According to ML-HSE06 with spin–orbit coupling, the Zn0.8125Mg0.1875S0.0625Se0.9375/Al0.25Ga0.75As0.375P0.625 interface grown on GaAs(110) has an estimated second layer's gap of 1.88 eV. At the ML-HSE06 with spin–orbit coupling level, the In0.3125Ga0.6875As0.75P0.25/In0.0625Al0.125Ga0.8125As interface grown on In0.75Ga0.25P(110) shows an estimated second layer's gap of 1.07 eV. According to ML-HSE06 with spin–orbit coupling, the AlSb/In0.25Ga0.75As0.0625Sb0.9375 interface grown on InAs(001) has an estimated second layer's gap of 0.377 eV. According to ML-HSE06 with spin–orbit coupling, the GaSb/Al0.125In0.875As interface grown on InP(001) has an estimated second layer's gap of 0.613 eV.